Approximate values from a learned model for known or invented materials:

V2O5 (C2/m, #12), molybdenum substitutional on vanadium (Mo_{V}) / an ML model of the study of a defect (r2SCAN+rVV10, against HSE06's band edges) (remark: further charges may be stable) / defect formation energy (DFE) with E_F at the center of the band gap, under defect-favoring growth conditions: -0.9 eV
Al3InAs4 (P-43m, #215), magnesium substitutional on aluminum (Mg_{Al}), in the growth that favours it most / ML-r2SCAN with HSE06 band edges (remark: further charges may be stable) / defect formation energy at mid-gap: 0.1 eV
VAl3O7 (C2, #5), aluminum vacancy (Vac_{Al}), in the growth that favours it most / ML-r2SCAN with HSE06 band edges (remark: further charges may be stable) / defect formation energy at mid-gap: 4.5 eV
HfS3 (Cmcm, #63), phosphorus substitutional on sulfur (P_{S}), in the growth that favours it most / ML-r2SCAN+rVV10 with HSE06 band edges (remark: further charges may be stable) / defect formation energy at mid-gap: 2.0 eV
Zn14CdHgSe16 (P-1), Cd vacancy, in the growth that favours it most / ML-r2SCAN+rVV10 with HSE06 band edges (remark: further charges may be stable) / defect formation energy at mid-gap: 0.9 eV
Cu₂Ga₂SeS₃ (C2), thulium replacing gallium, in the growth that favours it most / ML-r2SCAN with HSE06 band edges (remark: further charges may be stable) / defect formation energy at mid-gap: 1.4 eV
BiNiDy (F-43m, #216), oxygen substitutional on bismuth (O_{Bi}), in the growth that favours it most / ML-r2SCAN with HSE06 band edges (remark: further charges may be stable) / defect formation energy at mid-gap: 4.8 eV
InSb (P63mc, #186), tin substitutional on antimony (Sn_{Sb}), in the growth that favours it most / ML-r2SCAN+rVV10 with HSE06 band edges (remark: further charges may be stable) / defect formation energy at mid-gap: 0.4 eV
Ti2MnAg2S6 (P-31m, #162), titanium on the sulfur site (Ti_{S}), in the growth that favours it most / ML-r2SCAN with HSE06 band edges (remark: further charges may be stable) / defect formation energy at mid-gap: 3.6 eV
Sr2Si (Pnma, #62), phosphorus substitutional on silicon (P_{Si}), in the growth that favours it most / ML-r2SCAN with HSE06 band edges (remark: further charges may be stable) / defect formation energy at mid-gap: -0.1 eV
ScBiSe3 (Cmc21, #36), bismuth vacancy (V_{Bi}), in the growth that favours it most / ML-r2SCAN+rVV10 with HSE06 band edges (remark: further charges may be stable) / defect formation energy at mid-gap: 0.5 eV
IrY3O6 (R-3, #148), tellurium substitutional on oxygen (Te_{O}), in the growth that favours it most / ML-r2SCAN with HSE06 band edges (remark: further charges may be stable) / defect formation energy at mid-gap: 4.6 eV
Ga2InAs3 (Cc, #9), cobalt substitutional on gallium (Co_{Ga}) / an ML model of the study of a defect (r2SCAN+rVV10, against HSE06's band edges) (remark: further charges may be stable) / defect formation energy (DFE) with E_F at the center of the band gap, under defect-favoring growth conditions: 1.0 eV
HgCu2SiTe2Se2 (C2, #5), lanthanum substitutional on mercury (La_{Hg}), in the growth that favours it most / ML-r2SCAN+rVV10 with HSE06 band edges (remark: further charges may be stable) / defect formation energy at mid-gap: 1.8 eV
AlGaBaS4 (P4/nbm, #125), sulfur vacancy (V_{S}), in the growth that favours it most / ML-r2SCAN with HSE06 band edges (remark: further charges may be stable) / defect formation energy at mid-gap: 1.8 eV
GaInCu2S4 (I-4, #82), oxygen interstitial (O_{i}), in the growth that favours it most / ML-r2SCAN with HSE06 band edges (remark: further charges may be stable) / defect formation energy at mid-gap: 1.8 eV
TbSF (P4/nmm, #129), magnesium substitutional on terbium (Mg_{Tb}), in the growth that favours it most / ML-r2SCAN with HSE06 band edges (remark: further charges may be stable) / defect formation energy at mid-gap: 1.3 eV
Sr4GeN4 (P21/c), interstitial Al / an ML model of the study of a defect (r2SCAN, against HSE06's band edges) (remark: further charges may be stable) / defect formation energy (DFE) with E_F at the center of the band gap, under defect-favoring growth conditions: 2.4 eV
BaSi4O9 (P321), K on Ba's site, in the growth that favours it most / ML-r2SCAN with HSE06 band edges (remark: further charges may be stable) / defect formation energy at mid-gap: -0.3 eV
Nb3TaLi4O12 (R3, #146), chlorine substitutional on oxygen (Cl_{O}) / an ML model of the study of a defect (r2SCAN, against HSE06's band edges) (remark: further charges may be stable) / defect formation energy (DFE) with E_F at the center of the band gap, under defect-favoring growth conditions: 0.7 eV
MoMgN2 (P63/mmc, #194), phosphorus substitutional on nitrogen (P_{N}), in the growth that favours it most / ML-r2SCAN with HSE06 band edges (remark: further charges may be stable) / defect formation energy at mid-gap: 2.9 eV
Hf2PtS5 (Pm, #6), platinum on the hafnium site (Pt_{Hf}), in the growth that favours it most / ML-r2SCAN+rVV10 with HSE06 band edges (remark: further charges may be stable) / defect formation energy at mid-gap: 1.9 eV
AlScZnMgS5 (Pm, #6), bromine substitutional on sulfur (Br_{S}), in the growth that favours it most / ML-r2SCAN+rVV10 with HSE06 band edges (remark: further charges may be stable) / defect formation energy at mid-gap: -0.1 eV
Ta2MgSn3O9 (P-3m1, #164), tantalum on the magnesium site (Ta_{Mg}), in the growth that favours it most / ML-r2SCAN with HSE06 band edges (remark: further charges may be stable) / defect formation energy at mid-gap: 0.3 eV